A machine-learned model estimated all of the following values to approximate the stated functional; they are not calculations or measurements. Some random noise has been added.

For reference, the ML-HSE cumulative binding energy for the vacancy-dopant cluster SMgV in silicon (remark: all defects neutral) is 5.2 eV.
The ML-r²SCAN prediction for the relaxed film-substrate work of separation of an overlayer of Au(111) on WB(112) (α-MoB structure) with S impurities at 3.5e14 cm⁻² at the buried interface (remark: not checked against measurements) is 0.2 J m-2.
The ML-r²SCAN number for the segregation energy of one B atom in an interstitial position at the interface between PdSn₃ and Si(001) (remark: an idealized interface) is -3.91 eV.
We report the ML-r²SCAN interface segregation energy for Y₂In on Si(111) with an interstitial F atom at the interface (remark: an idealized interface) as about -4.4 eV.
Within ML-HSE, the binding energy (positive if they attract) (between neutral defects) for a vacancy of Ti next to interstitial Ti in anatase TiO2 (I41/amd) comes to 9.3 eV.
In the case of interstitial N next to interstitial Pt in zinc-blende SiGe (F-43m, an ordered alloy), the binding energy E_b (positive if bound) for neutral defects from ML-HSE is 2.21 eV.
Density functional theory with ML-r²SCAN puts the solute segregation energy (energy with the dopant at its preferred interface site less that with it in the semiconductor) for the Sn-on-Si substitution located at the Si(001)/amorphous HfSiO₄ boundary (remark: an idealized interface; a learned potential made the glass) at -0.05 eV.
